Estimated by a model fitted to DFT

ML-predicted r2SCAN+rVV10 gives Sc₂O₂S(0001) covered by TbZn(110) (remark: this method failed a lab check: work of separation) a work of separation of 1.27 J/m2.
ML-predicted r2SCAN+rVV10 predicts that R-3 MnTiO3(01-12) on R-3m B6O(01-12) has a work of separation of 2.68 J/m2.
ML-predicted r2SCAN+rVV10 predicts that CoAl(100) covered by PrMg₂(100) has a work of separation of 3.79 J/m2.
ML-predicted r2SCAN+rVV10 gives Ca₄As₂O(001) covered by ZnSiN₂(120) a work of separation of 1.32 J/m2.
ML-predicted r2SCAN+rVV10 gives Ru₅Si₃(100) covered by TiSi₂(010) [Fddd] a work of separation of 4.69 J/m2.
ML-predicted r2SCAN+rVV10 gives Fd-3m LaNi2(111) on F-43m BN(111)B (remark: this method failed a lab check: work of separation) a work of separation of 3.91 J/m2.
ML-predicted r2SCAN+rVV10 gives BiOI(001) covered by NdSF(001) a work of separation of 0.42 J/m2.
ML-predicted r2SCAN+rVV10 gives CaF₂(111) covered by Nd₂O₃(011̄1) a work of separation of 0.99 J/m2.